Surrogate-model predictions

When the (Mg(Al)–P(La)) defect complex in rhombohedral perovskite LaAlO3 is calculated with ML-estimated HSE (remark: shallow levels aren't counted), the (−3/−4) CTL above the VBM is 5.16 eV.
We ran ML-estimated HSE on the (Fe(Ga)–Lu(Ga)) defect complex in GaN and found that its binding energy (positive = bound) for (Fe(Ga)–Lu(Ga)) (q = +1) from Fe(Ga) (q = 0) + Lu(Ga) (q = 0) + h⁺ is 0.1 eV.
When the (F(P)–In(Ga)) defect complex in GaP is calculated with ML-HSE (remark: shallow levels aren't counted), the (+2/+1) CTL below the CBM is 1.42 eV.
We ran surrogate HSE on the (B(Ga)–P(Zn)) defect complex in InGaZnO4 [No. 10] (compositionally ordered alloy) and found that its binding energy (positive = bound) for Fermi level at the valence band maximum is 0.21 eV.
We ran ML-estimated HSE on the (Ag(Si)–S(N)) defect complex in beta-Si3N4 and found that its binding energy (positive = bound) for (Ag(Si)–S(N)) (q = -2) from Ag(Si) (q = -3) + S(N) (q = +1) is 2.84 eV.
When the (P(O)–V(Ti)) defect complex in anatase TiO2 is calculated with ML-predicted HSE (remark: shallow levels aren't counted), the (+1/−1) CTL above the VBM is 3.25 eV.
When the (Cu(i)–Fe(i)) defect complex in c-In2O3 is calculated with surrogate HSE (remark: shallow levels aren't counted), the (+2/+1) CTL above the VBM is 2.15 eV.
When the (Mo(In)–Na(i)) defect complex in InP is calculated with estimated HSE, the binding energy (positive = bound) for Fermi level at the conduction band minimum is 0.53 eV.
When the (La(Zr)–Li(Hf)) defect complex in ordered Hf0.5Zr0.5O2 [No. 7] (compositionally ordered alloy) is calculated with surrogate HSE (remark: shallow levels aren't counted), the (0/−1) CTL above the VBM is 1.18 eV.
We ran ML-estimated HSE on the (Cd(Zr)–Si(Zr)) defect complex in monoclinic ZrO2 [No. 14] and found that its binding energy (positive = bound) for Fermi level at the host's own trapped hole's level is 0.55 eV.
We ran ML-predicted HSE on Y on Sc's site next to interstitial Ni in cubic Sc2O3 [Ia-3] and found that its binding energy (positive = bound) for (Y(Sc)–Ni(i)) (q = 0) from Y(Sc) (q = 0) + Ni(i) (q = 0) is 0.22 eV.
When the (B(Ge)–Ga(O)) defect complex in rutile GeO2 [No. 136] is calculated with estimated HSE (remark: shallow levels aren't counted), the (+4/+2) CTL above the VBM is 1.38 eV.
We ran estimated HSE on the (In(B)–V(N)) defect complex in c-BN and found that its binding energy (positive = bound) for Fermi level in the middle of the gap is 2.89 eV.
When Ru migration by the interstitial mechanism in ZnSe [F-43m] (zinc-blende, charge +4) is calculated with ML-predicted r²SCAN, the migration barrier is 1.47 eV.
We ran ML-predicted HSE on the (Te(O)–N(i)) defect complex in alpha-quartz SiO2 and found that its binding energy (positive = bound) for neutral defects is 0.95 eV.
When the (Se(O)–Ga(i)) defect complex in beta-Ga2O3 [No. 12] is calculated with ML-HSE, the binding energy (positive = bound) for (Se(O)–Ga(i)) (q = +5) from Se(O) (q = +2) + Ga(i) (q = +3) is -1.06 eV.
When Li on Hf's site next to Sc on Hf's site in HfO2 [Pca21] is calculated with ML-estimated HSE, the binding energy (positive = bound) for (Li(Hf)–Sc(Hf)) (q = -1) from Li(Hf) (q = 0) + Sc(Hf) (q = -1) is 0.54 eV.
We ran ML-r²SCAN on Ta-vacancy-assisted migration of Ta-site I in TaN [No. 187] (WC-type) and found that its migration barrier is 3.85 eV.
When Nb on Al's site next to interstitial C in alpha-Al2O3 [R-3c] is calculated with surrogate HSE, the binding energy (positive = bound) for (Nb(Al)–C(i)) (q = -1) from Nb(Al) (q = 0) + C(i) (q = -1) is 2.31 eV.
We ran surrogate r²SCAN on P hopping between interstitial positions in SiC [No. 216] (3C, q = -1) and found that its migration barrier is 1.59 eV.
We ran ML-estimated HSE on the (Mo(W)–Sn(W)) defect complex in 2H-WS2 (remark: shallow levels aren't counted) and found that its (0/−1) CTL above the VBM is 0.22 eV.
We ran ML-predicted HSE on Hf hopping between interstitial positions in Y3Al5O12 [No. 230] (garnet, q = +2) and found that its migration barrier is 1.44 eV.
We ran surrogate r²SCAN on Co migration by the interstitial mechanism in ZnS [F-43m] (zinc-blende, charge +3) and found that its migration barrier is 1.04 eV.
When the (S(Ge)–C(i)) defect complex in Ge is calculated with estimated HSE, the binding energy (positive = bound) for Fermi level at the valence band maximum is 1.24 eV.